Output of a DFT surrogate for known or invented materials (not calculations).

- In0.0625Al0.9375As0.3125Sb0.6875/AlAs0.5Sb0.5 on In0.8125Al0.1875As(001): ML-HSE06 + SOC (remark: this method failed a lab check) conduction band offset of AlAs$_{0.5}$Sb$_{0.5}$ with respect to In$_{0.0625}$Al$_{0.9375}$As$_{0.3125}$Sb$_{0.6875}$ -0.2 eV
- MgSe0.9375Te0.0625/In0.9375Ga0.0625As0.5625P0.4375 on InP(001): ML-HSE06 + SOC (remark: this method failed a lab check) conduction band offset of In$_{0.9375}$Ga$_{0.0625}$As$_{0.5625}$P$_{0.4375}$ with respect to MgSe$_{0.9375}$Te$_{0.0625}$ -1.0 eV
- interface of In$_{0.875}$Ga$_{0.125}$P with Al$_{0.25}$Ga$_{0.75}$As$_{0.8125}$Sb$_{0.1875}$, coherently strained to (001)-oriented GaAs: ML-HSE06 + SOC (remark: this method failed a lab check) conduction band offset of Al$_{0.25}$Ga$_{0.75}$As$_{0.8125}$Sb$_{0.1875}$ with respect to In$_{0.875}$Ga$_{0.125}$P 0.4 eV
- interface of In$_{0.5625}$Ga$_{0.4375}$As$_{0.875}$P$_{0.125}$ with MgS, coherently strained to (110)-oriented GaAs: ML-HSE06 + SOC (remark: this method failed a lab check) conduction band offset of MgS with respect to In$_{0.5625}$Ga$_{0.4375}$As$_{0.875}$P$_{0.125}$ 0.9 eV
- interface of In$_{0.75}$Al$_{0.1875}$Ga$_{0.0625}$As with CdSe, coherently strained to (001)-oriented GaAs: ML-HSE06 + SOC (remark: this method failed a lab check) conduction band offset of CdSe with respect to In$_{0.75}$Al$_{0.1875}$Ga$_{0.0625}$As -0.3 eV
- interface of AlAs$_{0.0625}$Sb$_{0.9375}$ with CdSe, coherently strained to (001)-oriented GaSb: ML-HSE06 + SOC (remark: this method failed a lab check) conduction band offset of CdSe with respect to AlAs$_{0.0625}$Sb$_{0.9375}$ -1.3 eV
- interface of In$_{0.4375}$Ga$_{0.5625}$As with InAs$_{0.125}$P$_{0.875}$, coherently strained to (001)-oriented GaSb: ML-HSE06 + SOC (remark: this method failed a lab check) conduction band offset of InAs$_{0.125}$P$_{0.875}$ with respect to In$_{0.4375}$Ga$_{0.5625}$As 0.3 eV
- interface of In$_{0.5}$Ga$_{0.5}$As with In$_{0.1875}$Al$_{0.75}$Ga$_{0.0625}$As$_{0.8125}$Sb$_{0.1875}$, coherently strained to (110)-oriented InAs$_{0.0625}$P$_{0.9375}$: ML-HSE06 + SOC (remark: this method failed a lab check) conduction band offset of In$_{0.1875}$Al$_{0.75}$Ga$_{0.0625}$As$_{0.8125}$Sb$_{0.1875}$ with respect to In$_{0.5}$Ga$_{0.5}$As 0.9 eV
- interface of In$_{0.125}$Ga$_{0.875}$As with In$_{0.0625}$Ga$_{0.9375}$As, coherently strained to (110)-oriented Al$_{0.3125}$Ga$_{0.6875}$As: ML-HSE06 + SOC (remark: this method failed a lab check) conduction band offset of In$_{0.0625}$Ga$_{0.9375}$As with respect to In$_{0.125}$Ga$_{0.875}$As 0.0 eV
- CdTe/Hg0.5625Mg0.4375Te on MgTe(001): ML-HSE06 + SOC (remark: this method failed a lab check) conduction band offset of Hg$_{0.5625}$Mg$_{0.4375}$Te with respect to CdTe -0.3 eV
- interface of In$_{0.0625}$Ga$_{0.9375}$As$_{0.625}$P$_{0.375}$ with AlAs$_{0.5}$P$_{0.5}$, coherently strained to (001)-oriented GaAs: ML-HSE06 + SOC (remark: this method failed a lab check) conduction band offset of AlAs$_{0.5}$P$_{0.5}$ with respect to In$_{0.0625}$Ga$_{0.9375}$As$_{0.625}$P$_{0.375}$ -0.3 eV
- interface of ZnSe with GaSb$_{0.5625}$P$_{0.4375}$, coherently strained to (001)-oriented GaAs: ML-HSE06 + SOC (remark: this method failed a lab check) conduction band offset of GaSb$_{0.5625}$P$_{0.4375}$ with respect to ZnSe 0.2 eV